According to ML-r2SCAN meta-GGA, Na3Sr3Cd (Imm2) has a predicted Eg of 0.00 eV. At the ML-r2SCAN meta-GGA level, Pu2Al3In2Cu3 (Cmcm) shows a predicted Eg of 0.00 eV. According to ML-r2SCAN meta-GGA, YMg3Zn3GaPd (Pmn21) has a predicted Eg of 0.00 eV. According to ML-r2SCAN+rVV10, C17H14Cl2O3 (P-1) has a predicted Eg of 2.89 eV.